Machine-learning estimates, not calculations

the orthorhombic perovskite-structured LaScO3(100)–Li(110) interface was studied in ML-estimated r²SCAN+rVV10 (remark: this method failed a lab check: a work of adhesion's change between two substrates), where its work of separation W_sep equals 1.19 J/m2.

P-421c Pd4S(100) on F-43m SiC(111)B was studied in ML-estimated r²SCAN+rVV10 (remark: this method failed a lab check: work of separation), where its work of separation W_sep equals 3.7 J/m2.

tetragonal Pb2ZrTiO6(100) [perovskite (110)] with a tetragonal SnO(001) overlayer was studied in ML-estimated r²SCAN+rVV10, where its work of separation W_sep equals 0.5 J/m2.

orthorhombic MgSiN2(010) with a rhombohedral B(01-12) overlayer was studied in ML-estimated r²SCAN+rVV10, where its work of separation W_sep equals 3.86 J/m2.

Within ML-estimated r²SCAN+rVV10, hexagonal CaAgP(10-10) with a trigonal SrMg2Bi2(0001) overlayer is found to have a work of separation W_sep of 1.32 J/m2.

hexagonal Al5C3N(0001) with a hexagonal CdSe(0001)A overlayer was studied in ML-estimated r²SCAN+rVV10, where its work of separation W_sep equals 0.42 J/m2.

Within ML-estimated r²SCAN+rVV10, Fm-3m LaSe(100) on Pm-3m KMgH3(110) (remark: this method failed a lab check: work of separation) is found to have a work of separation W_sep of 0.79 J/m2.

Within ML-estimated r²SCAN+rVV10, trigonal SrSb2O6(11-20) with an antifluorite K2S(111) overlayer is found to have a work of separation W_sep of 0.91 J/m2.

Ru(0001) on KCl(001) (rock salt structure) was studied in ML-estimated r²SCAN+rVV10 (remark: this method failed a lab check: a work of adhesion's change between two substrates), where its work of separation W_sep equals 0.49 J/m2.

Within ML-estimated r²SCAN+rVV10, Fd-3m ZrMo2(110) on Cmc21 K2Se3(100) (remark: this method failed a lab check: work of separation) is found to have a work of separation W_sep of 3.34 J/m2.

Within ML-estimated r²SCAN+rVV10, cubic Si(100) with an orthorhombic Cs2S3(010) overlayer is found to have a work of separation W_sep of 0.88 J/m2.

Within ML-estimated r²SCAN+rVV10, cubic VN(100) with a tetragonal ZrSiS(001) overlayer is found to have a work of separation W_sep of 0.87 J/m2.

tetragonal FePd(001) with an α-Pt2Si(100) overlayer was studied in ML-estimated r²SCAN+rVV10, where its work of separation W_sep equals 3.75 J/m2.

cubic SrF2(111) with a hexagonal TaSi2(0001) overlayer was studied in ML-estimated r²SCAN+rVV10 (remark: this method failed a lab check: work of separation), where its work of separation W_sep equals 0.78 J/m2.

Within ML-estimated r²SCAN+rVV10, cubic ScSe(100) with an orthorhombic Nb2C(100) overlayer is found to have a work of separation W_sep of 1.92 J/m2.

Within ML-estimated r²SCAN+rVV10, tetragonal ZrSiSe(001) with a cubic LuMg(100) overlayer is found to have a work of separation W_sep of 2.17 J/m2.

Within ML-estimated r²SCAN+rVV10, Fm-3m Co2MnAl(100) on I4/mmm Mn3Ga(001) is found to have a work of separation W_sep of 4.8 J/m2.

orthorhombic GeSe(100) with a paraelectric BaAl2O4(0001) overlayer was studied in ML-estimated r²SCAN+rVV10, where its work of separation W_sep equals 0.7 J/m2.

Within ML-estimated r²SCAN+rVV10, P-4m2 InGaSb2(100) [zincblende (110)] on R-3m AgInO2(01-12) is found to have a work of separation W_sep of 0.67 J/m2.

Within ML-estimated r²SCAN+rVV10, hexagonal InN(10-10) with a rhombohedral NaHF2(11-20) overlayer is found to have a work of separation W_sep of 0.84 J/m2.

the orthorhombic perovskite-structured LaScO3(100)–Ir(111) interface was studied in ML-estimated r²SCAN+rVV10 (remark: this method failed a lab check: a work of adhesion's change between two substrates), where its work of separation W_sep equals 1.62 J/m2.

Fddd TiSi2(010) on P6222 NbGe2(0001) was studied in ML-estimated r²SCAN+rVV10, where its work of separation W_sep equals 3.72 J/m2.

Within ML-estimated r²SCAN+rVV10, the tungsten carbide-structured MoC(10−11)–La(001) interface (remark: this method has passed no lab check, and failed one on pairs that react) is found to have a work of separation W_sep of 3.08 J/m2.

hexagonal Be(0001) with an AuCu3-type TmIn3(100) overlayer was studied in ML-estimated r²SCAN+rVV10, where its work of separation W_sep equals 2.16 J/m2.

Within ML-estimated r²SCAN+rVV10, cubic KBr(110) with an orthorhombic RuP2(001) overlayer is found to have a work of separation W_sep of 0.54 J/m2.

monoclinic HfTe3(001) with a β-W(110) overlayer was studied in ML-estimated r²SCAN+rVV10, where its work of separation W_sep equals 2.07 J/m2.

Within ML-estimated r²SCAN+rVV10, P-6m2 WC(10-11) on Pnma HfSi(110) is found to have a work of separation W_sep of 3.57 J/m2.

Within ML-estimated r²SCAN+rVV10, δ-UO3(110) with an orthorhombic PdGe(011) overlayer (remark: this method failed a lab check: work of separation) is found to have a work of separation W_sep of 0.89 J/m2.

Within ML-estimated r²SCAN+rVV10, P4/mcc TaTe4(100) on Im-3m Na(100) is found to have a work of separation W_sep of 1.02 J/m2.

Within ML-estimated r²SCAN+rVV10, R-3m CuRhO2(10-14) on F-43m ZnS(110) is found to have a work of separation W_sep of 1.05 J/m2.

Within ML-estimated r²SCAN+rVV10, cubic LaZn(110) with an orthorhombic PdSi(011) overlayer is found to have a work of separation W_sep of 2.62 J/m2.

Ir(001) on W-ended W2B(001) (CuAl2 structure) was studied in ML-estimated r²SCAN+rVV10 (remark: this method has passed no lab check, and failed one on pairs that react), where its work of separation W_sep equals 7.08 J/m2.